Rough figures, taken from calculations and perturbed at random

SrTiO3 (space group I4/mcm), Pd migration by the interstitial mechanism, tetragonal, charge +2 by approximate HSE06 -> 3D migration barrier 2.88 eV
α-quartz GeO2, In_{i} migration, q=+1 by approximate HSE06 (remark: The lowest form's or the saddle's largest moves, in the smaller cell and then in HSE06, add up to over 0.8 Å, so HSE06's value is less sure) -> migration barrier height along [0 0 1] 0.09 eV
MgO (magnesium oxide), C_{i} migration, q=0, unpaired electrons: 2 by approximate r2SCAN -> 3D migration barrier 3.22 eV
BAs (space group F-43m), Se migration by the vacancy mechanism, zinc-blende, on As's site, paired with a vacancy of As, charge 0 by approximate HSE06 (remark: In r2SCAN the search met a form with two or more host atoms on other elements' sites, 4.9 eV under the path's top; The r2SCAN search in 64 sites also met a path whose top is at only about 6.1 eV; The program warned of unstable_filling at the lowest form or on the highest hop, so an electronic state may not be the lowest; At the highest saddle the closed shell isn't the lowest electronic state) -> 3D migration barrier 6.74 eV